Formula, Space group, Case, Method, Surface energy σ [J/m²]
ytterbium gallium telluride Yb₂GaTe, P-3m1, (0001) face, ML-LDA, 0.74